A machine-learned model estimated all of the following values to approximate the stated functional; they are not calculations or measurements. Some random noise has been added.

The value we adopt for the ML-r2SCAN+rVV10 interfacial work of separation of the Ir(111)/rock salt-type KCl(001) boundary decorated with 12.3 atoms/nm² of C (remark: this method failed a lab check: a work of adhesion's change between two substrates) is 0.44 J/m2.
With ML-r2SCAN, the segregation energy (energy change on moving the dopant from inside the semiconductor to its most stable interface site) for Ta at an interstitial site at the VCoSi/Si(111) interface (remark: an idealized interface) is -2.6 eV.
For substitutional Al on the Si site at the interface between Y3Au2 and Si(001) (remark: an idealized interface), the ML-r2SCAN segregation energy (negative when the best interface site is more stable than a site inside the semiconductor) is about -1.5 eV.
What does ML-r2SCAN give for the interfacial segregation energy (energy at the preferred interface site, taking the semiconductor interior as zero) of Ni2Ge on Si(110) with the Li_i defect at the interface (remark: an idealized interface)? -1.26 eV.
Note on the CuGa2/Ge(111) interface with Zn substituting for Ge (remark: an idealized interface): dopant segregation energy (positive if the dopant prefers the semiconductor interior to every interface site) with ML-r2SCAN is -0.08 eV.
Property: binding energy (cost of moving the two defects far apart, all species neutral); system: vanadium occupying one B site as a nearest neighbour of H on the N sublattice in bulk hexagonal BN; ML-HSE06 value: 6.00 eV.
With the ML-HSE06 functional, the pair stabilization energy (energy saved by combining two neutral defects into a neutral complex) for a pair of adjacent defects in Ga2O3 (C2/m) comprising Bi at a site normally held by Ga and Zn on the Ga sublattice works out to 4.1 eV.
ML-r2SCAN | Ni(001) on N-ended TaN(11-21) (ε-TaN structure) with a sheet density of 2.9e14 O atoms per cm² where the two meet (remark: not checked against measurements) | work of separation after relaxation | 2.5 J/m²
The entry for interstitial Li and an interstitial Zr atom on neighbouring sites in SiGe records the ML-HSE06 neutral-state binding energy as about 0.78 eV.
